At the ML-HSE06 + spin-orbit coupling level, In0.25Al0.0625Ga0.6875As/Al0.375Ga0.625As0.875P0.125 on GaAs(001) (remark: this method failed a lab check) shows a VBO (In0.25Al0.0625Ga0.6875As relative to Al0.375Ga0.625As0.875P0.125) of 0.32 eV. According to ML-r²SCAN, TcMg3 in P4/mmm has a shear modulus of elasticity of 36.2 GPa. At the ML-r²SCAN level, the (21-30) surface of BaB2O4 in P63cm shows an E_vac − E_VBM of 5.34 eV. According to ML-r2SCAN+rVV10 with HSE06 band edges, cubic ErSb(100) on top of CaFe2O4-type SrIn2O4(100) (remark: this method failed a lab check; 4f levels left out) has a Φ_Bn of 0.11 eV. At the ML-r2SCAN+rVV10 level, monoclinic Ca3V2O8(100)/hexagonal MoSe2(0001) (remark: this method failed a lab check) shows a work of separation (WoS) of 0.33 J/m². At the ML-r²SCAN level, a-HfSiO4 covered by crystalline Ta3TiN4 (remark: a learned potential made the glass; this method failed a lab check) shows an eWF of 5.13 eV. At the ML-r²SCAN level, Pd9Ca6S16O8 in P2_1/m shows an effective mass (holes) of 2.03 m₀. According to ML-r2SCAN+rVV10, glassy Zr–Hf–Al–O–N (16.2 at.% Zr, 10.7 at.% Hf, 9.9 at.% Al, 52.5 at.% O and 10.7 at.% N) (remark: a learned potential made the glass) has a volumetric mass density of 6.35 g/cc. According to ML-r2SCAN+rVV10, the C54-structured TiSi2(010)–Co(0001) interface (remark: this method failed a lab check) has an interfacial cleavage energy of 3.81 J/m². According to ML-r2SCAN+rVV10, glassy La–Te–Ti–O (15.4 at.% La, 11.8 at.% Te, 8.6 at.% Ti and 64.1 at.% O) (remark: a learned potential made the glass) has a volumetric mass density of 5.48 g/cc. At the ML-r2SCAN+rVV10 level, a (110)-oriented surface of Ga4In2Te9 in P-4n2 shows an E_vac − E_VBM of 5.35 eV. According to ML-HSE06, TiPd3LiS4 in P-43m has an estimated VBM–CBM gap of 0.00 eV. According to ML-r²SCAN, a V_O (q = 0) center in C4H6O4Zn in P1 (O-rich chemical potentials) has a defect formation energy of 3.57 eV. According to ML-r2SCAN+D3, glassy GaGeSe (atomic ratio Ga:Ge:Se = 10:3:87) (remark: a learned potential made the glass) has an energy of formation (E_form) of -0.08 eV per atom. According to ML-r²SCAN, Rh alloyed with O (T = 600 K) has a ΔG_seg at grain boundaries of -1.18 eV. At the ML-r²SCAN level, glassy Si–Zr–O (32 at.% Si, 1.3 at.% Zr and 66.7 at.% O) (remark: a learned potential made the glass) shows a dielectric constant κ (static) of 3.99. At the ML-r²SCAN level, a (001)-oriented surface of Sc2CF in I4_1/amd shows a work function of 2.40 eV. According to ML-r²SCAN, Ga3Zn3Al2 in Pm-3m has an estimated VBM–CBM gap of 0.00 eV. At the ML-r²SCAN level, Zr35N36 in P-6m2 shows an estimated VBM–CBM gap of 0.00 eV. According to ML-r2SCAN+rVV10, AlInAg2Se4 in I-4 has a direction-averaged phonon thermal conductivity of the isotopically pure crystal at 300 K from the Boltzmann transport equation with r2SCAN of 0.57 W/(m·K). According to ML-r2SCAN+rVV10, a (116)-oriented surface of ZnSi3P2 in I-4m2 (from the bulk band edges) has an E_vac − E_VBM of 5.24 eV. At the ML-r2SCAN+rVV10 level, a (010)-oriented surface of Sn3Ti5 in Pma2 shows a work function of 4.56 eV. According to ML-PBEsol, Sn2Pd2Sr in I4/mmm has an electron-phonon resistivity at 300 K of 23.2 μΩ·cm. According to ML-r²SCAN, a (110)-oriented surface of BiPt4Ni4 in I4/mmm has a work function of 4.65 eV. According to ML-r²SCAN, Ti/Sn site exchange in Ti3SnBaO9 in P-6c2 (charge: 0) has a site-exchange energy for two neighboring atoms of 0.01 eV. According to ML-r²SCAN, SrAg5In in I-4m2 (remark: without LO-TO splitting) has a top zone-centre optical mode of 173 1/cm. At the ML-r2SCAN+rVV10 level, MgK3Cs3Cl8 in R-3m shows a conduction-band effective mass of 0.48 m₀. According to ML-r2SCAN+U on a learned potential's paths, scandium diffusion via vacancies in Sc2Mn2S7 in Fd-3m (ion charge: 3, path: the easiest) has a migration energy barrier of 1.26 eV. At the ML-r2SCAN+U level, Cr3O5 in C2/c shows a formation enthalpy of -2.23 eV per atom. According to ML-r²SCAN, the (01-12) surface of BaY2InFeBi2S10 in R3m has an E_vac − E_VBM of 5.54 eV. According to ML-r²SCAN, a (001)-oriented surface of W3Sn3Ta3Zr2 in P-4m2 has a work function of 3.62 eV. At the ML-r²SCAN level, the Sc5Sn3/CdSe(0001) metal-semiconductor junction shows an energy per unit interface area of -1.33 J/m².